These calculated values have been blurred a little, so none is exact

{"formula": "HfZrO4", "sg": "Pc", "case": "Y_Hf-Y_Zr pair, an ordered alloy", "xc": "approximate HSE06", "transition level above valence band (0/-2) [eV]": 0.99}
{"formula": "wurtzite AlN", "case": "nearest-neighbour configuration of S at a site normally held by N and one S atom in place of a host N atom", "xc": "approximate HSE06", "transition level above valence band (0/-1) [eV]": 5.7}
{"formula": "4H-SiC", "sg": "P63mc", "case": "F_C-O_i pair", "xc": "approximate HSE06", "remark": "at or just beyond a band edge in HSE06", "ε(0/-1) above the valence band maximum [eV]": 2.9}
{"formula": "Si-I", "case": "Ge on Si's site next to interstitial Cl", "xc": "approximate HSE06", "transition level for +1/0 relative to the VBM [eV]": 1.01}
{"formula": "alpha-Al2O3", "sg": "R-3c", "case": "Cl on O's site next to a vacancy of Al", "xc": "approximate HSE06", "remark": "Cl_O–v_Al(+2) can rearrange into a lower defect; Cl_O–v_Al can rearrange into a lower defect", "location of ε(+2/+1) above the valence band edge [eV]": 0.72}
{"formula": "monoclinic HfO2", "sg": "P21/c", "case": "N substituting for O paired with Sc on the Hf site", "xc": "approximate HSE06", "+2/+1 level, VBM-referenced [eV]": 1.55}